formula  theory  remark  result
a-Ti0.8Al0.2O0.76N0.76/4H-SiC heterojunction  ML-r2SCAN with hybrid band edges  a learned potential made the glass; this method failed a lab check  conduction-band offset ΔEc (Ti0.8Al0.2O0.76N0.76 relative to 4H-SiC) -0.8 eV
a-Nd0.6B0.4O1.09N0.27/InAs heterojunction  ML-r2SCAN with hybrid band edges  a learned potential made the glass; this method failed a lab check; 4f levels left out  conduction-band offset ΔEc (Nd0.6B0.4O1.09N0.27 relative to InAs) 3.3 eV
a-Sn0.6Al0.4O1.1N0.47/4H-SiC heterojunction  ML-r2SCAN with hybrid band edges  a learned potential made the glass; this method failed a lab check  conduction-band offset ΔEc (Sn0.6Al0.4O1.1N0.47 relative to 4H-SiC) -1.3 eV
amorphous Zr0.9Al0.1O1.95 on InGaAs2  ML-r2SCAN with hybrid band edges  a learned potential made the glass; this method failed a lab check  conduction-band offset ΔEc (Zr0.9Al0.1O1.95 relative to InGaAs2) 2.4 eV
a-Ti0.9Ta0.1O1.76N0.2/SiGe heterojunction  ML-r2SCAN with hybrid band edges  a learned potential made the glass; this method failed a lab check  conduction-band offset ΔEc (Ti0.9Ta0.1O1.76N0.2 relative to SiGe) 0.3 eV
a-Pr0.6Sc0.4O1.5/GaSb heterojunction  ML-r2SCAN with hybrid band edges  a learned potential made the glass; this method failed a lab check; 4f levels left out  conduction-band offset ΔEc (Pr0.6Sc0.4O1.5 relative to GaSb) 2.2 eV
a-Lu0.6Y0.4O1.5/GaN heterojunction  ML-r2SCAN with hybrid band edges  a learned potential made the glass; this method failed a lab check  conduction-band offset ΔEc (Lu0.6Y0.4O1.5 relative to GaN) 1.3 eV
a-Ti0.8Zr0.2O2/4H-SiC heterojunction  ML-r2SCAN with hybrid band edges  a learned potential made the glass; this method failed a lab check  conduction-band offset ΔEc (Ti0.8Zr0.2O2 relative to 4H-SiC) -0.4 eV
amorphous Hf0.7Lu0.3O1.59N0.18 on 4H-SiC  ML-r2SCAN with hybrid band edges  a learned potential made the glass; this method failed a lab check  conduction-band offset ΔEc (Hf0.7Lu0.3O1.59N0.18 relative to 4H-SiC) 0.5 eV
amorphous Ge0.5Mg0.5O1.09N0.27 on 4H-SiC  ML-r2SCAN with hybrid band edges  a learned potential made the glass; this method failed a lab check  conduction-band offset ΔEc (Ge0.5Mg0.5O1.09N0.27 relative to 4H-SiC) -0.2 eV
a-Al0.9P0.1O1.6/4H-SiC heterojunction  ML-r2SCAN with hybrid band edges  a learned potential made the glass; this method failed a lab check  conduction-band offset ΔEc (Al0.9P0.1O1.6 relative to 4H-SiC) 1.3 eV
a-Ta0.8Hf0.2O2.06N0.23/1L-MoS2 heterojunction  ML-r2SCAN with hybrid band edges  a learned potential made the glass; this method failed a lab check  conduction-band offset ΔEc (Ta0.8Hf0.2O2.06N0.23 relative to MoS2) 1.1 eV
a-La0.6Hf0.4O1.7/GaN heterojunction  ML-r2SCAN with hybrid band edges  a learned potential made the glass; this method failed a lab check  conduction-band offset ΔEc (La0.6Hf0.4O1.7 relative to GaN) 1.8 eV
a-Sr0.7Si0.3O1.11N0.12/InP heterojunction  ML-r2SCAN with hybrid band edges  a learned potential made the glass; this method failed a lab check  conduction-band offset ΔEc (Sr0.7Si0.3O1.11N0.12 relative to InP) 2.3 eV
a-Si0.7P0.3O1.84N0.2/Ge heterojunction  ML-r2SCAN with hybrid band edges  a learned potential made the glass; this method failed a lab check  conduction-band offset ΔEc (Si0.7P0.3O1.84N0.2 relative to Ge) 4.3 eV
a-Ba0.8La0.2O1.1/1L-WSe2 heterojunction  ML-r2SCAN with hybrid band edges  a learned potential made the glass; this method failed a lab check  conduction-band offset ΔEc (Ba0.8La0.2O1.1 relative to WSe2) 2.4 eV